| Crystal | Space group | Theory | Fermi-level spin polarization magnitude [%] |
|---|---|---|---|
| Ni$_{3}$O$_{5}$ | P-1 | ML-r2SCAN | 95.4 |